Properties predicted by machine learning for known or invented materials:

[ML-r2SCAN meta-GGA] orthorhombic Hf4AuCu3 in Pmm2, orthorhombic: r2SCAN plasma frequency = 3.21 eV
[ML-r2SCAN meta-GGA] monoclinic Y4Mg7Ge6 in C2/m, monoclinic: formation energy = -0.60 eV/atom
[ML-r2SCAN meta-GGA] tetragonal TiNi14Zn(001) slab in P4/mmm, tetragonal: E_surf = 2.31 J/m^2
[ML-r2SCAN+rVV10] triclinic C14H12N2O3 in P-1, triclinic: hole effective mass = 8.6 mₑ